Surrogate-model predictions

I4/mcm Ir3Si(101) on C2/m CuNbO3(021)
functional: ML-estimated r²SCAN+rVV10
remark: this method failed a lab check: work of separation
work of separation W_sep: 1.67 J m⁻²

LuS(100) (Fm-3m)/LaSeF(10-10) (P63/mmc)
functional: ML-estimated r²SCAN+rVV10
remark: this method failed a lab check: work of separation
work of separation W_sep: 0.79 J m⁻²

CoAl(100) (Pm-3m)/NdSe(100) (Fm-3m)
functional: ML-estimated r²SCAN+rVV10
work of separation W_sep: 3.1 J m⁻²

Sn(101) (I41/amd)/Ni3Si(100) (Pm-3m)
functional: ML-estimated r²SCAN+rVV10
work of separation W_sep: 3.53 J m⁻²

LaGa2(10-11) (P6/mmm)/KDyS2(10-14) (R-3m)
functional: ML-estimated r²SCAN+rVV10
remark: this method failed a lab check: work of separation
work of separation W_sep: 0.93 J m⁻²

Pm-3m ZrRh3(110) on I4/mcm W5Si3(110)
functional: ML-estimated r²SCAN+rVV10
work of separation W_sep: 4.88 J m⁻²

As2Te3(201) (C2/m)/MgS(100) (Fm-3m)
functional: ML-estimated r²SCAN+rVV10
work of separation W_sep: 0.26 J m⁻²

TiSi2(001) (Fddd)/Ba2ZnN2(101) (I4/mmm)
functional: ML-estimated r²SCAN+rVV10
remark: this method failed a lab check: work of separation
work of separation W_sep: 0.66 J m⁻²

Ca2SiO4(010) (Pnma)/Fe2O3(01-12) (R-3c)
functional: ML-estimated r²SCAN+rVV10
work of separation W_sep: 1.38 J m⁻²

CaO(100) (Fm-3m)/MgGeP2(101) (I-42d)
functional: ML-estimated r²SCAN+rVV10
work of separation W_sep: 0.65 J m⁻²

RuAl(110)/ThO2(110) (fluorite structure) interface
functional: ML-estimated r²SCAN+rVV10
remark: this method failed a lab check: a work of adhesion's change between two substrates
work of separation W_sep: 1.25 J m⁻²

TaSe3(001) (P21/m)/Hf3Ge2(110) (P4/mbm)
functional: ML-estimated r²SCAN+rVV10
work of separation W_sep: 2.61 J m⁻²

Fm-3m K2O(111) on F-43m AlAs(111)A
functional: ML-estimated r²SCAN+rVV10
work of separation W_sep: 0.46 J m⁻²

Sn(110) (I41/amd)/Y2C3(100) (I-43d)
functional: ML-estimated r²SCAN+rVV10
work of separation W_sep: 1.86 J m⁻²

Ru(0001) (P63/mmc)/YSi2(10-11) (P6/mmm)
functional: ML-estimated r²SCAN+rVV10
work of separation W_sep: 3.7 J m⁻²

Ag3PO4(110) (P-43n)/ScTaO4(010) (P2/c)
functional: ML-estimated r²SCAN+rVV10
work of separation W_sep: 0.96 J m⁻²